{"compound": "Zr4MgY4N9", "space_group": "P-3m1", "method": "ML-r2SCAN meta-GGA", "universal anisotropy": 0.017}
{"compound": "Y4C5(100) [Pbam]/Ca2GeO4(101) [Pnma] junction", "method": "ML-r2SCAN+rVV10", "closest atomic contact across the interface [Å]": 2.2}
{"compound": "YCu3AgBe", "space_group": "R-3", "method": "ML-r2SCAN meta-GGA", "elastic constant C33 [GPa]": 177}
{"compound": "In0.125Al0.5625Ga0.3125P/AlP on GaAs(110)", "method": "ML-HSE06 with spin–orbit coupling", "estimated bandgap of In0.125Al0.5625Ga0.3125P [eV]": 2.0}
{"compound": "InBiP2Se6", "space_group": "P21/c", "method": "ML-HSE06 hybrid DFT", "estimated smallest same-k valence-to-conduction gap with SOC [eV]": 1.3}
{"compound": "Hg2C6Br3Cl3O2F20", "space_group": "P21/c", "method": "ML-HSE06 hybrid DFT", "estimated smallest same-k valence-to-conduction gap with SOC [eV]": 4.0}
{"compound": "NbLiO3", "space_group": "P4/mbm", "method": "ML-r2SCAN meta-GGA", "estimated smallest same-k valence-to-conduction gap with SOC [eV]": 2.5}
{"compound": "C8H4O6U", "space_group": "C2/c", "method": "ML-r2SCAN+rVV10", "elastic constant C44 [GPa]": 10}
{"compound": "Zn4InGa", "space_group": "C2/m", "method": "ML-r2SCAN meta-GGA", "width of the photon-energy range with hyperbolic dispersion [eV]": 0.00}
{"compound": "V3Si4As2", "space_group": "I4/mmm", "method": "ML-r2SCAN meta-GGA", "T_Debye [K]": 655}
{"compound": "CuZn3Al4ScY", "space_group": "C2/m", "method": "ML-r2SCAN meta-GGA", "reflectance at a wavelength of 650 nm [%]": 58}
{"compound": "Sc11Pt4Ga9", "space_group": "Cmmm", "method": "ML-r2SCAN meta-GGA", "average sound velocity [km/s]": 3.0}
{"compound": "Cs4V2In2Te3Se6", "space_group": "C2/m", "method": "ML-HSE06 hybrid DFT", "net magnetization [Bohr magnetons per atom]": 0.05}
{"compound": "Ir2LaAs2", "space_group": "I4/mmm", "method": "ML-r2SCAN meta-GGA", "mean interband ε″ (800–2500 nm)": 25}
{"compound": "CuRh2IrO6", "space_group": "R3", "method": "ML-r2SCAN meta-GGA", "remark": "probably metallic, and in good metals electrons carry most of the heat", "amorphous limit of the lattice thermal conductivity [W m⁻¹ K⁻¹]": 1.3}
{"compound": "Ru3Mn6Sr18O34", "space_group": "C2/m", "method": "ML-r2SCAN+U", "net magnetization [Bohr magnetons per atom]": 0.10}
{"compound": "Au7Mn4Ca", "space_group": "Ama2", "method": "ML-r2SCAN meta-GGA", "highest plasma frequency ωp in any direction [eV]": 3.8}
{"compound": "ReMoB4", "space_group": "Pmma", "method": "ML-r2SCAN meta-GGA", "reflectance at a wavelength of 550 nm [%]": 44}
{"compound": "Au11CaGe", "space_group": "C2/m", "method": "ML-r2SCAN meta-GGA", "energy of formation including the spin-orbit interaction [eV per atom]": -0.2}
{"compound": "PdNiY", "space_group": "Imma", "method": "ML-r2SCAN meta-GGA", "figure of merit ρλ along the optimal transport axis [×10⁻¹⁶ Ω m²]": 17}
{"compound": "Au4Ru2PdY3La", "space_group": "P6/mmm", "method": "ML-r2SCAN meta-GGA", "worst-axis resistivity scaling figure of merit ρ0 × λ [×10⁻¹⁶ Ω m²]": 34}
{"compound": "Os3Hf2Er", "space_group": "P4/mmm", "method": "ML-r2SCAN meta-GGA", "incompressibility K [GPa]": 206}
{"compound": "InNb3Mn6Tb2O18", "space_group": "P2", "method": "ML-r2SCAN+U", "zero-point vibrational energy (ZPVE) [meV/atom]": 60}
{"compound": "LuIr4ZnGa2", "space_group": "P4/mmm", "method": "ML-r2SCAN meta-GGA", "reflectance at a wavelength of 450 nm [%]": 47}